Machine-learning estimates for possibly hypothetical materials:

With ML-DFT-r2SCAN, we obtain for Ba2TiMo3OsO15 (space group Fm-3m) a separation of the two highest valence bands in the VBM spin channel of 0.53 eV.